# Predictions of a model fitted to DFT for real and hypothetical materials

Calculations on 1L-ZrS2 contacted by V (110) with ML-r2SCAN+rVV10 with HSE06 band edges (remark: this method failed a lab check) yield an n-type Schottky barrier of 0.66 eV.

With ML-r2SCAN+rVV10 with HSE06 band edges, we obtain for 1L-TiS3 contacted by Cu (111) (remark: this method failed a lab check) an n-type Schottky barrier of 0.19 eV.

Calculations on 1L-h-BN contacted by Bi (01-12) with ML-r2SCAN+rVV10 with HSE06 band edges (remark: this method failed a lab check) yield an n-type Schottky barrier of 2.90 eV.

With ML-r2SCAN+rVV10 with HSE06 band edges, we obtain for monolayer BiOBr on Ga(010) (remark: this method failed a lab check) an n-type Schottky barrier of -0.29 eV.

Calculations on 1L-WSi2N4 contacted by RuO2 (110) with ML-r2SCAN+rVV10 with HSE06 band edges (remark: this method failed a lab check) yield an n-type Schottky barrier of 2.06 eV.

With ML-r2SCAN+rVV10 with HSE06 band edges, we obtain for 1L-ZrSe2 contacted by HfSiS (remark: this method failed a lab check) an n-type Schottky barrier of 0.24 eV.

Calculations on 1L-PtSe2 contacted by CoSi2 (110) with ML-r2SCAN+rVV10 with HSE06 band edges (remark: this method failed a lab check) yield an n-type Schottky barrier of 0.95 eV.

With ML-r2SCAN+rVV10 with HSE06 band edges, we obtain for 1L-ZrSe3 contacted by Zn (0001) (remark: this method failed a lab check) an n-type Schottky barrier of 0.40 eV.